Estimated by a model fitted to DFT

At the ML-HSE06 level, a vacancy of Si next to interstitial F in alpha-quartz SiO2 [P3221] shows an association energy ((V_Si-F_i)′ formed from V_Si× + F_i′, > 0 is attractive) of 1.7 eV.

At the surrogate HSE06 level, Fe at an interstitial site adjacent to a vacancy on the O sublattice in baddeleyite-type HfO2 (remark: shallow levels aren't counted) shows a (2+/+) defect level above the top of the valence band of 3.64 eV.

At the surrogate r2SCAN level, interstitial H (H_i) diffusion in rhombohedral LiTaO3 (q = -1) shows a migration barrier of 0.81 eV.

At the estimated HSE06 level, F at an interstitial site adjacent to an As-on-N substitution in wurtzite GaN shows an association energy ((As_N-F_i)′ formed from As_N× + F_i′, > 0 is attractive) of 0.16 eV.

At the ML-HSE06 level, Be on Al's site next to Sn on Al's site in wurtzite AlN [P63mc] (remark: shallow levels aren't counted) shows a (+/0) defect level above the top of the valence band of 0.46 eV.

According to estimated HSE06, a Sn-on-Si substitution adjacent to a C-on-N substitution in beta-Si3N4 (remark: shallow levels aren't counted) has a (−/3−) defect level above the top of the valence band of 4.9 eV.

According to estimated HSE06, an Au-on-C substitution adjacent to an As-on-C substitution in 4H-SiC (remark: shallow levels aren't counted) has a (−/2−) defect level above the top of the valence band of 2.69 eV.

At the surrogate HSE06 level, Cr at an interstitial site adjacent to a substitutional As impurity in diamond cubic Si (remark: shallow levels aren't counted) shows a (+/0) defect level above the top of the valence band of 1.1 eV.

At the ML-HSE06 level, Sn on In's site next to interstitial Cr in zinc-blende InP [F-43m] shows an association energy ((Sn_In-Cr_i)••• formed from Sn_In• + Cr_i••, > 0 is attractive) of -0.69 eV.

According to ML-predicted HSE06, Re on Zn's site next to interstitial H in ZnTe [F-43m] (remark: shallow levels aren't counted) has a (2+/0) defect level above the top of the valence band of 0.62 eV.

At the ML-predicted HSE06 level, a Ti-on-Al substitution adjacent to a P-on-Al substitution in alpha-Al2O3 [R-3c] shows an association energy ((P_Al-Ti_Al)× formed from P_Al× + Ti_Al×, > 0 is attractive) of 0.71 eV.

At the ML-estimated HSE06 level, a Nb-on-Ga substitution adjacent to an In-on-Ga substitution in zinc-blende GaAs (remark: shallow levels aren't counted) shows a (2+/+) defect level above the top of the valence band of 0.4 eV.

According to surrogate HSE06, interstitial Cl next to interstitial H in beta-Ga2O3 [C2/m] has an association energy (Fermi level at the host's own trapped hole's level, > 0 is attractive) of -0.03 eV.

According to surrogate r2SCAN, Sb migration by the interstitial mechanism in LaAlO3 [R-3c] (rhombohedral, charge +1) has a migration barrier of 1.12 eV.

According to ML-predicted HSE06, a Si-on-Sb substitution adjacent to a Nb-on-Ga substitution in zinc-blende GaSb has an association energy (neutral defects, > 0 is attractive) of 0.01 eV.

At the surrogate r2SCAN level, vanadium migration by the interstitial mechanism in Y2O3 [Ia-3] (bixbyite, charge 0) shows a migration barrier of 1.59 eV.

At the surrogate HSE06 level, Cl at an interstitial site adjacent to a substitutional Ge impurity in cubic diamond (C) (remark: shallow levels aren't counted) shows a (0/−) defect level above the top of the valence band of 4.17 eV.

At the ML-predicted HSE06 level, N at an interstitial site adjacent to a substitutional Ag impurity in Ge-I shows an association energy ((Ag_Ge-N_i)× formed from Ag_Ge′ + N_i•, > 0 is attractive) of 1.2 eV.

According to surrogate HSE06, P on La's site next to Si on La's site in hexagonal La2O3 [P-3m1] has an association energy ((P_La-Si_La)••• formed from P_La•• + Si_La•, > 0 is attractive) of 0.55 eV.

At the ML-predicted HSE06 level, Cu on Ti's site next to Hf on Ti's site in anatase TiO2 [I41/amd] (remark: shallow levels aren't counted) shows a (2−/3−) defect level above the top of the valence band of 1.92 eV.

According to surrogate HSE06, Mg on Zr's site next to Ta on Zr's site in HfZrO4 [Pc] (an ordered alloy) has an association energy (Fermi level at the host's own trapped hole's level, > 0 is attractive) of 0.13 eV.

According to ML-estimated r2SCAN, interstitial N (N_i) diffusion in fluorite-type CaF2 (q = +3) has a migration barrier of 0.92 eV.

According to ML-HSE06, a Mg-on-Mo substitution adjacent to a Be-on-Mo substitution in 2H-MoS2 has an association energy ((Be_Mo-Mg_Mo)× formed from Be_Mo× + Mg_Mo×, > 0 is attractive) of 1.41 eV.

At the surrogate HSE06 level, K at an interstitial site adjacent to a La-on-W substitution in 2H-WS2 [P63/mmc] shows an association energy (Fermi level at the conduction band minimum, > 0 is attractive) of 0.94 eV.